Compound & Symmetry & Theory & Result \\
\hline
Ti$_{3}$SiC$_{2}$ & P6$_{3}$/mmc & ML-DFT (r2SCAN) & direction-averaged coefficient of linear thermal expansion (CLTE) at room temperature 6.9 10⁻⁶/K \\
Li$_{4}$ZnGa$_{2}$ & Cmcm & ML-r2SCAN, quasi-harmonic to first order & mean linear thermal expansion coefficient at room temperature from r2SCAN 30.0 10⁻⁶/K \\
Ta6Cu2W8S17 & P-42m & ML-r2SCAN, quasi-harmonic to first order & mean linear thermal expansion coefficient at room temperature from r2SCAN 6.7 10⁻⁶/K \\
Cs2ThCu6P7 & I4/mmm & ML-r2SCAN, quasi-harmonic to first order & mean linear thermal expansion coefficient at room temperature from r2SCAN 17.0 10⁻⁶/K \\
Fr2AmTe3O12 & R-3m & ML-r2SCAN, quasi-harmonic to first order & mean linear thermal expansion coefficient at room temperature from r2SCAN 8.0 10⁻⁶/K \\
Fe$_{3}$Au$_{2}$In$_{4}$ & Cmcm & ML-DFT (r2SCAN) & direction-averaged coefficient of linear thermal expansion (CLTE) at room temperature 17.7 10⁻⁶/K \\
RbInSnF6 & P312 & ML-r2SCAN, quasi-harmonic to first order & mean linear thermal expansion coefficient at room temperature from r2SCAN 21.2 10⁻⁶/K \\
Ca7Nb4In3N6 & Pm & ML-r2SCAN, quasi-harmonic to first order & mean linear thermal expansion coefficient at room temperature from r2SCAN 10.0 10⁻⁶/K \\
Co$_{2}$CrSi & Fm-3m & ML-DFT (r2SCAN) & direction-averaged coefficient of linear thermal expansion (CLTE) at room temperature 8.1 10⁻⁶/K \\
ZnAlInO$_{4}$ & P4$_{1}$22 & ML-r2SCAN, quasi-harmonic to first order & mean linear thermal expansion coefficient at room temperature from r2SCAN 6.3 10⁻⁶/K \\
Ba$_{2}$B$_{2}$Se$_{3}$S$_{3}$ & Imm2 & ML-r2SCAN, quasi-harmonic to first order & mean linear thermal expansion coefficient at room temperature from r2SCAN 16.5 10⁻⁶/K \\
LiN3 & Pnnm & ML-r2SCAN, quasi-harmonic to first order & mean linear thermal expansion coefficient at room temperature from r2SCAN 39.4 10⁻⁶/K \\
AlTiN & Cmmm & ML-r2SCAN, quasi-harmonic to first order & mean linear thermal expansion coefficient at room temperature from r2SCAN 7.9 10⁻⁶/K \\
Rb2USi4O12 & P-1 & ML-DFT (r2SCAN) & direction-averaged coefficient of linear thermal expansion (CLTE) at room temperature 10.3 10⁻⁶/K \\
Sr$_{3}$ScRhO$_{6}$ & R-3c & ML-DFT (r2SCAN) & direction-averaged coefficient of linear thermal expansion (CLTE) at room temperature 10.9 10⁻⁶/K \\
IrAsO$_{4}$ & P2$_{1}$/c & ML-r2SCAN, quasi-harmonic to first order & mean linear thermal expansion coefficient at room temperature from r2SCAN 3.9 10⁻⁶/K \\
Al$_{5}$InSi$_{2}$Sb$_{4}$As$_{2}$ & P-43m & ML-r2SCAN+rVV10 & direction-averaged coefficient of linear thermal expansion (CLTE) at room temperature 4.5 10⁻⁶/K \\
MnNi2Bi4Ir & P-1 & ML-r2SCAN, quasi-harmonic to first order & mean linear thermal expansion coefficient at room temperature from r2SCAN 13.9 10⁻⁶/K \\
K$_{2}$LiAlN$_{2}$ & Ibam & ML-r2SCAN+rVV10, quasi-harmonic to first order & mean linear thermal expansion coefficient at room temperature from r2SCAN 19.0 10⁻⁶/K \\
Ca(N3)2·2H2O & P21/c & ML-r2SCAN, quasi-harmonic to first order & mean linear thermal expansion coefficient at room temperature from r2SCAN 22.4 10⁻⁶/K \\
Sc2Ni17 & P63/mmc & ML-r2SCAN, quasi-harmonic to first order & mean linear thermal expansion coefficient at room temperature from r2SCAN 11.2 10⁻⁶/K \\
Ti$_{3}$Ag & Pm-3n & ML-DFT (r2SCAN) & direction-averaged coefficient of linear thermal expansion (CLTE) at room temperature 9.0 10⁻⁶/K \\
CdTe3O6 & Cmmm & ML-r2SCAN, quasi-harmonic to first order & mean linear thermal expansion coefficient at room temperature from r2SCAN 13.5 10⁻⁶/K \\
ZrNiAs$_{2}$ & Pnnm & ML-r2SCAN, quasi-harmonic to first order & mean linear thermal expansion coefficient at room temperature from r2SCAN 11.5 10⁻⁶/K \\